BaCaYInTe₄ (P2/m, no. 10); ML-r2SCAN, quasi-harmonic to first order; mean linear thermal expansion coefficient at 300 K from r2SCAN 16 10⁻⁶/K
tungsten dinitride (P6̄m2, no. 187); ML-r2SCANh; ΔE_f -0.4 eV/atom
Mg₈Ti₃Al₂S₁₁ (R3m, no. 160), (112̄0) surface plane; ML-r2SCAN; vacuum work function 3.5 eV
VIr₃/AlN(0001); ML-r2SCAN with HSE06 band edges (remark: this method failed a lab check); Schottky barrier Φ_n 3.4 eV
LaS on diamond(110); ML-r2SCAN with HSE06 band edges (remark: this method failed a lab check); Schottky barrier Φ_n 3.9 eV
Sn₅H₄MnN₂O₅ (P2₁, no. 4); ML-r2SCAN+rVV10 and HSE06; static dielectric constant 11
YNi₂As (Pnma, no. 62), (001) surface plane; ML-r2SCAN; vacuum work function 3.7 eV
FrAgPSe3 (P21/c); ML-r2SCAN; ion-clamped dielectric constant (r²SCAN) 5.3
Li₂AuAl (F4̄3m, no. 216); ML-r2SCAN; modulus of rigidity 37 GPa
tetragonal Rb₂HgO₂(001)/rhombohedral Ba₂NF(101̄4) heterojunction; ML-r2SCAN+rVV10 with HSE06 band edges; valence band lineup (Rb₂HgO₂ measured from Ba₂NF) -2.3 eV
melt-quenched amorphous Zn₂₃.₉In₁₆.₅Ca₅.₅O₅₄.₁; ML-r2SCAN+rVV10 (remark: a learned potential made the glass); per-atom formation energy -1.8 eV/atom
I41/amd HfSiO4(101) on Cmcm YBO3(100); ML-r2SCAN+rVV10 (remark: this method failed a lab check); W_sep 2.2 J m-2
Hf₅Ga₃/Si(111); ML-r2SCAN; interfacial energy 0.2 J m-2
cubic SiC₂N₄(100)/monoclinic SrBi₂O₄(100) heterojunction, fit 2; ML-r2SCAN+rVV10 with HSE06 band edges; valence band lineup (SiC₂N₄ measured from SrBi₂O₄) -0.5 eV
ReSbOF10 (Cmmm); ML-r2SCAN+rVV10; valence-band hole effective mass 22 m_0
BaMgO₂ (P3₁21, no. 152), interstitial H atom; an ML model of the study of a defect (r2SCAN, against HSE06's band edges) (remark: further charges may be stable); mid-gap defect formation energy in the most favourable chemical-potential limit 0.8 eV